Task: estimate the ML-r²SCAN+rVV10 result for amorphous Al53Sc25Ti22 oxide (remark: a learned potential made the glass).
Answer: E<sub>form</sub> -3.40 eV per atom

Task: estimate the ML-r²SCAN+rVV10 result for amorphous In47W29Cr24 oxide (remark: a learned potential made the glass).
Answer: E<sub>form</sub> -2.13 eV per atom

Task: estimate the ML-r²SCAN+rVV10 result for amorphous 88.3SiO<sub>2</sub>–7.8Al<sub>2</sub>O<sub>3</sub>–3.9P<sub>2</sub>O<sub>5</sub> (mol%) (remark: a learned potential made the glass).
Answer: E<sub>form</sub> -2.94 eV per atom

Q: What does ML-r²SCAN+rVV10 give for amorphous Sr<sub>21</sub>Ga<sub>9</sub>Te<sub>70</sub> (remark: a learned potential made the glass)?
A: The E<sub>form</sub> is -0.52 eV per atom.

Q: What does ML-r²SCAN+rVV10 give for amorphous 30.7Al<sub>2</sub>O<sub>3</sub>–40.5GeO<sub>2</sub>–17HfO<sub>2</sub>–11.8TiO<sub>2</sub> (mol%) (remark: a learned potential made the glass)?
A: The E<sub>form</sub> is -2.80 eV per atom.

Q: What does ML-r²SCAN+rVV10 give for amorphous Al<sub>24</sub>Se<sub>73</sub>Ga<sub>3</sub> (remark: a learned potential made the glass)?
A: The E<sub>form</sub> is -0.47 eV per atom.

Q: What does ML-r²SCAN+rVV10 give for amorphous Ba<sub>0.49</sub>Hf<sub>0.29</sub>W<sub>0.22</sub>O<sub>1.323</sub>N<sub>0.271</sub> (remark: a learned potential made the glass)?
A: The E<sub>form</sub> is -2.85 eV per atom.

Q: What does ML-r²SCAN+rVV10 give for amorphous Ga<sub>0.62</sub>Si<sub>0.38</sub>O<sub>0.241</sub>N<sub>0.966</sub> (remark: a learned potential made the glass)?
A: The E<sub>form</sub> is -1.08 eV per atom.

Q: What does ML-r²SCAN+rVV10 give for amorphous Zr<sub>22</sub>H<sub>57</sub>N<sub>21</sub> (1.638 g/cm3) (remark: a learned potential made the glass)?
A: The E<sub>form</sub> is -0.85 eV per atom.

Q: What does ML-r²SCAN give for Co<sub>60</sub>B<sub>29</sub>Nb<sub>11</sub> glass (remark: a learned potential made the glass)?
A: The E<sub>form</sub> is -0.07 eV per atom.

Q: What does ML-r²SCAN+rVV10 give for amorphous 51HfO<sub>2</sub>–45TiO<sub>2</sub>–4GeO<sub>2</sub> (mol%) (remark: a learned potential made the glass)?
A: The E<sub>form</sub> is -3.46 eV per atom.

Q: What does ML-r²SCAN+rVV10 give for amorphous W35In32Ge21Sb12 oxide (remark: a learned potential made the glass)?
A: The E<sub>form</sub> is -1.94 eV per atom.

Task: estimate the ML-r²SCAN result for amorphous B<sub>47</sub>N<sub>53</sub> (remark: a learned potential made the glass).
Answer: E<sub>form</sub> -1.07 eV per atom

Task: estimate the ML-r²SCAN+rVV10 result for amorphous 79.5SiO<sub>2</sub>–20.5In<sub>2</sub>O<sub>3</sub> (mol%) (remark: a learned potential made the glass).
Answer: E<sub>form</sub> -2.56 eV per atom

Q: What does ML-r²SCAN give for Al<sub>49</sub>W<sub>13</sub>Fe<sub>18</sub>Ge<sub>20</sub> glass (remark: a learned potential made the glass)?
A: The E<sub>form</sub> is 0.09 eV per atom.

Q: What does ML-r²SCAN+rVV10 give for amorphous 53.8SiO<sub>2</sub>–29BaO–7.5P<sub>2</sub>O<sub>5</sub>–9.7TiO<sub>2</sub> (mol%) (remark: a learned potential made the glass)?
A: The E<sub>form</sub> is -3.06 eV per atom.

Q: What does ML-r²SCAN+rVV10 give for amorphous 42In<sub>2</sub>O<sub>3</sub>–40.6SiO<sub>2</sub>–14.5ZnO–2.9Al<sub>2</sub>O<sub>3</sub> (mol%) (remark: a learned potential made the glass)?
A: The E<sub>form</sub> is -2.19 eV per atom.

Task: estimate the ML-r²SCAN+rVV10 result for amorphous 48.1Al<sub>2</sub>O<sub>3</sub>–45.9BaO–5.9TiO<sub>2</sub> (mol%) (remark: a learned potential made the glass).
Answer: E<sub>form</sub> -3.25 eV per atom

Q: What does ML-r²SCAN+rVV10 give for amorphous Zn55W24Ge15In6 oxide (remark: a learned potential made the glass)?
A: The E<sub>form</sub> is -1.87 eV per atom.

Q: What does ML-r²SCAN give for Ti<sub>74</sub>Nb<sub>26</sub> glass (remark: a learned potential made the glass)?
A: The E<sub>form</sub> is 0.15 eV per atom.

Task: estimate the ML-r²SCAN+rVV10 result for amorphous Zn89P11 oxide (remark: a learned potential made the glass).
Answer: E<sub>form</sub> -1.75 eV per atom

Q: What does ML-r²SCAN+rVV10 give for amorphous Al<sub>65</sub>H<sub>35</sub> (1.948 g/cm3) (remark: a learned potential made the glass)?
A: The E<sub>form</sub> is 0.00 eV per atom.

Q: What does ML-r²SCAN give for amorphous Fe80Co9Zr11 (remark: a learned potential made the glass)?
A: The E<sub>form</sub> is 0.07 eV per atom.

Task: estimate the ML-r²SCAN+rVV10 result for amorphous Zr66Si29Hf5 oxide (remark: a learned potential made the glass).
Answer: E<sub>form</sub> -3.44 eV per atom